Estimates, from a fitted model

Columns: ML-estimated C13 [GPa]; ML-estimated room-temperature thermal conductivity [W/(m K)]; ML-estimated elastic modulus [gigapascals]
BaLi3Tb2N3O13: 41.5, 1.3, 79
Pr2.25Zr0.75Si2: 46.7, 4.9, 110
AlTeBrO6: 30.1, 4.0, 82
SrSi3 (I4/mmm): 32.3, 11, 100
Gd0.9Ga0.1 (P63/mmc): 24.9, 3.6, 56
Mg4TeSe4O14: 34.7, 1.7, 88
CaCd2: 28.0, 34, 56